At the ML-r2SCAN with HSE06 band edges level, a PdTe2/AlGaN2(000-1) Schottky junction (remark: this method failed a lab check) shows an electron barrier of 2.79 eV.
According to ML-HSE06 with spin–orbit coupling, the CdTe0.25S0.75/Cd0.5625Mg0.4375S0.0625Se0.9375 heterojunction on a (110) InSb substrate (remark: this method failed a lab check) has a hole barrier from the first layer into the second of 0.39 eV.